Machine-learning estimates for real and hypothetical materials (not calculations).

At the ML-GGA-PBEsol level, Lu4ScMn4Ga3Re12 [P4/mbm] shows a volume of 15.6 Å³/atom. According to ML-r2SCAN+rVV10, Ba₂MgP₂ [No. 14] has a volume of 30.2 Å³/atom. According to ML-r²SCAN, Rb₂MgAlSn₄ [No. 5] has a volume of 34.5 Å³/atom. At the ML-HSE level, CaSnO₂ [No. 1] shows a volume of 17.3 Å³/atom. According to ML-r²SCAN, BaPtPd₂In₄ [No. 38] has a volume of 22.7 Å³/atom. At the ML-r2SCAN+rVV10 level, ScAg₃Sb₂ [No. 13] shows a volume of 21.4 Å³/atom. According to ML-r²SCAN, Mg5Al3Ga6B11 [P-1] has a volume of 13.0 Å³/atom. According to ML-r²SCAN, Au₂Pt₄Ag [No. 12] has a volume of 16.1 Å³/atom. At the ML-HSEsol level, Ca₃ScAlSb₄ [No. 121] shows a volume of 29.2 Å³/atom. At the ML-r²SCAN level, In₅Y₃S₈ [No. 166] shows a volume of 25.3 Å³/atom. According to ML-HSE, CaIn₂P₂ [No. 194] has a volume of 24.8 Å³/atom. At the ML-r²SCAN level, ZrHfInCu [No. 216] shows a volume of 19.2 Å³/atom. According to ML-r²SCAN, Hf2MoP2 [P4/nmm] has a volume of 16.4 Å³/atom. According to ML-r²SCAN, Ga₅Ca₃S₈ [No. 166] has a volume of 22.3 Å³/atom. According to ML-r2SCAN+rVV10, Ca₄Sb₂O₉ [No. 165] has a volume of 13.5 Å³/atom. According to ML-r2SCAN+rVV10, NaY₃Se₆ [No. 132] has a volume of 24.3 Å³/atom.